Output of a DFT surrogate for possibly hypothetical materials

We ran ML-r²SCAN on monoclinic TlSrB₃S₆ (Cc) and found that its electronic permittivity is 4.5.